1. aluminum containing dissolved oxygen at 850 kelvin: ML-r²SCAN free energy change per solute atom on segregation from the bulk to grain boundaries -0.3 eV
2. amorphous 63TiO2-23.3Bi2O3-13.7Nb2O5 (mol%): ML-r2SCAN with HSE06's shift (remark: a learned potential made the glass; this method failed a lab check) predicted Tauc bandgap Eg 3.7 eV
3. bilayer MnTe2: ML-r2SCAN+rVV10 (remark: this method failed a lab check) interlayer separation energy 0.38 J/m2
4. La6RuTe5 in #12: ML-r2SCAN+rVV10 modulus of rigidity 27 GPa